Calculated results with some random noise added

We ran approximate HSE06 on a single Ga interstitial in the first coordination shell of the Mn-on-Ga substitution in wurtzite GaN (remark: Mn_Ga–Ga_i(+1) has rearranged away from the named sites) and found that its pair binding energy (Mn_Ga(-1) + Ga_i(+2) → Mn_Ga–Ga_i(+1)) is 2.86 eV.
When tungsten replacing a hafnium atom beside lanthanum replacing a zirconium atom in HfZrO4 (space group Pc) (an ordered alloy) is calculated with approximate HSE06 (remark: some electrons of La_Zr–W_Hf(-5) may be the host's own; La_Zr–W_Hf(-5) may not be converged; some electrons of W_Hf(-4) may be the host's own), the binding energy (positive if they attract) (La_Zr(-1) + W_Hf(-4) → La_Zr–W_Hf(-5)) is -0.29 eV.
When an extra Li atom between lattice sites and the Sc-on-Hf substitution side by side in m-HfO2 is calculated with approximate HSE06 (remark: some electrons of Sc_Hf–Li_i(-1) may be the host's own), the 0/-1 thermodynamic level (from VBM) is 5.26 eV.
When a nearest-neighbor pair of interstitial O and an Y_Al substitution in α-Al2O3 is calculated with approximate HSE06 (remark: Y_Al–O_i(-2) is lower with its parts further apart), the binding energy (positive if they attract) (Fermi level at the conduction band's bottom) is 0.93 eV.